Values estimated by a neural network for materials that may not exist

ML-r2SCAN with HSE06 band edges run on HfGe2 on O-terminated diamond(110) (remark: this method failed a lab check) finished: Schottky barrier height for electrons = 3.3 eV
ML-r2SCAN with HSE06 band edges run on ZnO(0001̄) with a Ni₄B₃ overlayer (remark: this method failed a lab check) finished: Schottky barrier height for electrons = -0.2 eV
ML-r2SCAN with HSE06 band edges run on GaSb(001) with a PdZn overlayer (remark: this method failed a lab check) finished: Schottky barrier height for electrons = 0.3 eV
ML-r2SCAN with HSE06 band edges run on diamond(110) with a RhSn₂ overlayer (remark: this method failed a lab check) finished: Schottky barrier height for electrons = 4.2 eV
ML-r2SCAN with HSE06 band edges run on diamond(110) with a Ta₅B₆ overlayer (remark: this method failed a lab check) finished: Schottky barrier height for electrons = 4.4 eV
ML-r2SCAN with HSE06 band edges run on TiCr2 on GaP(001) (remark: this method failed a lab check) finished: Schottky barrier height for electrons = 1.1 eV
ML-r2SCAN with HSE06 band edges run on ScB12 on AlAs(001) (remark: this method failed a lab check) finished: Schottky barrier height for electrons = 0.6 eV
ML-r2SCAN with HSE06 band edges run on InGaP₂(001) with a Ni₂Ga₃ overlayer (remark: this method failed a lab check) finished: Schottky barrier height for electrons = 0.9 eV
ML-r2SCAN with HSE06 band edges run on GaAs(110) with a Zr₂Pd overlayer (remark: this method failed a lab check) finished: Schottky barrier height for electrons = 0.5 eV
ML-r2SCAN with HSE06 band edges run on AlGaN₂(0001) with an IrGe overlayer (remark: this method failed a lab check) finished: Schottky barrier height for electrons = 2.0 eV
ML-r2SCAN with HSE06 band edges run on Si(111) with an YAg overlayer (remark: this method failed a lab check) finished: Schottky barrier height for electrons = 0.2 eV
ML-r2SCAN with HSE06 band edges run on Ge(111) with a Zr₂Ni overlayer (remark: this method failed a lab check) finished: Schottky barrier height for electrons = 0.5 eV
ML-r2SCAN with HSE06 band edges run on SiGe(001) with a BaSi overlayer (remark: this method failed a lab check) finished: Schottky barrier height for electrons = 0.6 eV
ML-r2SCAN with HSE06 band edges run on GaAs(001) with a TiZn₂ overlayer (remark: this method failed a lab check) finished: Schottky barrier height for electrons = 0.5 eV
ML-r2SCAN with HSE06 band edges run on MoIr3 on α-Ga2O3(0001) (remark: this method failed a lab check) finished: Schottky barrier height for electrons = 1.2 eV
ML-r2SCAN with HSE06 band edges run on NbIr on GaN(10-10) (remark: this method failed a lab check) finished: Schottky barrier height for electrons = 0.8 eV